Surrogate-model predictions

| Crystal | Functional | Remark | Interfacial work of separation [J m⁻²] |
|---|---|---|---|
| Ba2MgWO6(111) (Fm-3m)/SnNb2O6(100) (C2/c) junction | ML-r2SCAN+rVV10 | - | 1.2 |
| Pnma PtSi(100) on Pnma Co2Si(001) | ML-r2SCAN+rVV10 | - | 3.8 |
| Pt2Si(100) (I4/mmm)/SrTl(111) (Pm-3m) junction | ML-r2SCAN+rVV10 | - | 2.3 |
| Cmc21 Ge2ON2(110) on Fd-3m MgAl2O4(111) | ML-r2SCAN+rVV10 | - | 2.8 |
| HfSi(210) (Pnma)/WO3(001) (P4/nmm) junction | ML-r2SCAN+rVV10 | this method failed a lab check: work of separation | 1.8 |
| MoSi2(101) (I4/mmm)/FeAl6(100) (Cmcm) junction | ML-r2SCAN+rVV10 | - | 2.7 |
| LaInO3(001) (Pnma)/SrZrO3(110) (Pm-3m) junction | ML-r2SCAN+rVV10 | - | 3 |
| Pt2Ge3(001) (Pnma)/Mo(110) (Im-3m) junction | ML-r2SCAN+rVV10 | - | 3.7 |